Estimated by a model fitted to DFT

According to ML-predicted HSE06, Mn on Al's site next to Sc on Al's site in wurtzite AlN (space group P63mc) has a reaction energy gain for Mn_Al(-1) + Sc_Al(0) → Mn_Al–Sc_Al(-1) of 0.07 eV.
At the ML-estimated r2SCAN level, the interstitial O atom in TiSi2 (C54) shows a long-range migration barrier of 0.97 eV.
According to estimated HSE06, a complex of the nitrogen vacancy and a lithium atom at an interstitial site in α-GaN has an energy released by the reaction v_N(+1) + Li_i(+1) → v_N–Li_i(+2) of -0.19 eV.
At the ML-estimated HSE06 level, Ca substituting for Hf next to Sn on the Hf site in HfO2 (space group Pca21) shows a complex binding energy for total charge -2 of 0.13 eV.
At the ML-predicted HSE06 level, Ba on Be's site next to interstitial Na in wurtzite BeO (space group P63mc) shows a defect-pair binding energy for Ba_Be(+2) + Na_i(+1) → Ba_Be–Na_i(+3) of -0.67 eV.
According to ML-HSE06, the In-on-Zn substitution paired with Zn at an interstitial site at nearest-neighbour distance in wurtzite ZnO (space group P63mc) has a binding energy (positive if they attract) (In_Zn(+1) + Zn_i(+2) + 2 e⁻ → In_Zn–Zn_i(+1)) of -0.5 eV.
According to estimated HSE06, Pd migration by the interstitial mechanism in ZnS (space group F-43m) (zinc-blende, charge +2) has a diffusion barrier of 0.84 eV.
According to surrogate HSE06, one Ca atom in place of a host Ga atom with an extra N atom between lattice sites as its nearest neighbour in zinc-blende GaP (space group F-43m) (remark: shallow levels aren't counted) has a ε(0/-1) referenced to the valence band edge of 0.95 eV.
At the ML-HSE06 level, Ag in place of one Si atom paired with substitutional Fe on the Si sublattice in α-quartz SiO2 shows a complex binding energy, Ag_Si(-1) + Fe_Si(0) → Ag_Si–Fe_Si(-1) of 1.25 eV.
At the surrogate HSE06 level, zirconium at a silicon site paired with interstitial oxygen in β-Si3N4 (remark: shallow levels aren't counted) shows a (0/-2) level measured from the valence band maximum of 2.33 eV.
At the ML-predicted HSE06 level, a complex of an extra, interstitial cobalt atom and a copper interstitial in c-Si shows a pair binding energy at total charge +2 of -0.18 eV.
According to ML-estimated HSE06, Be on Ti moving with a neighbouring V_Ti with charge -6 in TiO2 (anatase) has a migration energy of 1.74 eV.
According to ML-HSE, interstitial vanadium diffusion in bixbyite Y₂O₃ (q = 0) has a migration barrier of 1.81 eV.
At the surrogate HSE06 level, As on In's site next to Y on In's site in bixbyite In2O3 shows a binding energy associated with As_In(+2) + Y_In(0) → As_In–Y_In(+2) of 0.21 eV.
According to estimated HSE06, one Al atom in place of a host Ge atom next to substitutional Zn on the Ge site in diamond-cubic Ge (space group Fd-3m) has a charge-conserving binding energy for Al_Ge(-1) + Zn_Ge(-2) → Al_Ge–Zn_Ge(-3) of -0.93 eV.
At the ML-HSE06 level, Ge on Mg's site next to a vacancy of Mg in rock-salt MgO shows a binding energy of the pair in charge state 0 of 2 eV.
According to ML-predicted HSE06, As on Ca's site next to interstitial Cl in CaF2 (space group Fm-3m) has an energy gain upon As_Ca(+2) + Cl_i(+1) → As_Ca–Cl_i(+3) of 0.53 eV.
According to ML-predicted HSE06, one Mg atom in place of a host Al atom and the Sb_La substitutional defect side by side in rhombohedral LaAlO3 (remark: shallow levels aren't counted) has a charge transition level (+2/+1) below the conduction band minimum of 5.19 eV.
According to ML-HSE06, the Fe interstitial with a single Sn interstitial as its nearest neighbour in rutile SnO2 (remark: shallow levels aren't counted) has a transition level below conduction band (+5/+4) of 1.75 eV.
At the ML-HSE06 level, Na substituting for In next to the Zr_Ga substitutional defect in CuAu-I ordered InGaAs2 (space group P-4m2) (an ordered alloy) shows a pair binding energy for a Fermi level at the conduction band's bottom of 0.55 eV.
According to surrogate HSE06, La substituting for Si beside Fe at a Hf site in HfSiO4 (space group I41/amd) (remark: shallow levels aren't counted) has a E(-2/-3) − E_VBM of 4.87 eV.
At the ML-estimated r2SCAN level, S on Nb moving with a neighbouring V_Nb in Nb (space group Im-3m) (bcc) shows an activation energy for migration of 1.1 eV.
At the ML-predicted HSE06 level, the first-neighbour pair formed by Ni at an interstitial site and Mg at a site normally held by C in 4H-SiC shows a binding energy (positive if they attract) (between neutral defects) of 1.82 eV.
At the ML-HSE06 level, the As_O-Ti_Ga complex in InGaZnO4 (space group P2/m) (an ordered alloy) shows a complex binding energy for total charge 0 of 0.54 eV.
According to estimated r2SCAN, O in interstitial configuration in fcc Al has a hopping barrier for long-range diffusion of 0.88 eV.
According to surrogate HSE06, a complex of vanadium in an interstitial position and Be on a lattice site in cubic diamond (carbon) (remark: shallow levels aren't counted) has a transition level above valence band (0/-1) of 3.32 eV.
At the ML-estimated HSE06 level, As on O's site next to Si on Ga's site in beta-Ga2O3 (space group C2/m) (remark: shallow levels aren't counted) shows a ε(+2/+1) measured down from the conduction band edge of 2.25 eV.
According to ML-predicted HSE06, Na on the Al sublattice next to Cd at a site normally held by Al in theta-Al2O3 has a binding energy for E_F pinned at the conduction band's bottom of -0.96 eV.
At the ML-HSE06 level, a Ca_Zr substitution next to interstitial Co in monoclinic ZrO2 shows a binding energy (positive if they attract) (Fermi level at mid-gap) of 1.26 eV.
At the ML-estimated HSE06 level, the first-neighbour pair formed by substitutional W on the B site and the Mg_B substitutional defect in cubic BN shows a E_B (neutral) of 4.83 eV.
According to estimated r2SCAN, strontium hopping via vacancies in CoSi2 (space group Fm-3m) (fluorite-type, on Si's site, paired with a vacancy of Si) has a hopping barrier for long-range diffusion of 2.39 eV.
At the ML-predicted HSE06 level, the Hf vacancy next to a Co interstitial in HfZrO4 (space group Pc) (an ordered alloy) shows an energy released by the reaction v_Hf(-4) + Co_i(0) → v_Hf–Co_i(-4) of 1.45 eV.